Surrogate-model predictions

1. Ir4Si5(001)/Zr(10-11): surrogate r2SCAN+rVV10 interface separation energy 4.1 J m⁻²
2. bcc W(111)/ZrW2(111): surrogate r2SCAN+rVV10 interface separation energy 5.7 J m⁻²
3. CoSn2(110)/Mo2N(100): surrogate r2SCAN+rVV10 interface separation energy 2.4 J m⁻²
4. I4/mmm SrGa4(112) on Pm-3m YbIn(110): surrogate r2SCAN+rVV10 interface separation energy 1.6 J m⁻²